Surrogate-model predictions

Compound & Functional & Remark & Work of separation [J/m²] \\
\hline
Li(110) on top of BeTe(110) & estimated r2SCAN+rVV10 & this method failed a lab check: work of separation & 0.9 \\
Pmmn Cu3Ge(001) on P4/nmm WO3(001) & estimated r2SCAN+rVV10 & this method failed a lab check: work of separation & 0.7 \\
Pr$_2$O$_2$Te(103) on top of Ge(110) & estimated r2SCAN+rVV10 & - & 0.9 \\
NbP(001) on top of NbC(100) & estimated r2SCAN+rVV10 & - & 3.1 \\
TiAl(101) on top of ZnSnF$_6$(01-12) & estimated r2SCAN+rVV10 & this method failed a lab check: work of separation & 2.8 \\
film of Sr(001) on scheelite-structured BaWO$_4$(101) & estimated r2SCAN+rVV10 & this method failed a lab check: a work of adhesion's change between two substrates & 0.7 \\
Nb(110) on top of CuGaSe$_2$(101) & estimated r2SCAN+rVV10 & this method failed a lab check: work of separation & 2.4 \\
HfH$_2$(112) on top of MgAg(100) & estimated r2SCAN+rVV10 & - & 2 \\
Nb$_2$B$_3$(010) on top of MoSe$_2$(0001) & estimated r2SCAN+rVV10 & this method failed a lab check: work of separation & 1.4 \\
Ru$_2$Si(001) on top of PtSi(101) & estimated r2SCAN+rVV10 & - & 3.4 \\
Ni$_3$C(10-14) on top of Zr$_2$Ni(110) & estimated r2SCAN+rVV10 & - & 5.1 \\
Rh(100) on top of NaBr(100) & estimated r2SCAN+rVV10 & this method failed a lab check: work of separation & 0.7 \\